# Approximate values from a learned model (not simulated directly)

GeNb$_4$Se$_8$ in P6$_3$/mmc, no. 194
functional: ML-r²SCAN
remark: without LO-TO splitting
top optical phonon: 290 cm⁻¹

Sr3HoRhO6 in P213
functional: ML-r²SCAN
remark: without LO-TO splitting
top optical phonon: 611 cm⁻¹

SrB2C2 in I4/mcm
functional: ML-r²SCAN
remark: without LO-TO splitting
top optical phonon: 1237 cm⁻¹

ScSbSe$_3$ in R3m, no. 160
functional: ML-r²SCAN+rVV10
remark: without LO-TO splitting
top optical phonon: 268 cm⁻¹

TlYbBr$_3$ in Pnma, no. 62
functional: ML-r²SCAN+rVV10
remark: without LO-TO splitting
top optical phonon: 166 cm⁻¹

Y$_{12}$Ni$_6$Te in Im-3, no. 204
functional: ML-r²SCAN
remark: without LO-TO splitting
top optical phonon: 199 cm⁻¹

MnPdAuIn in F-43m
functional: ML-r²SCAN
remark: without LO-TO splitting
top optical phonon: 167 cm⁻¹

Li$_6$NdGd$_3$Al$_2$O$_{12}$ in P2$_1$, no. 4
functional: ML-r²SCAN
remark: without LO-TO splitting
top optical phonon: 794 cm⁻¹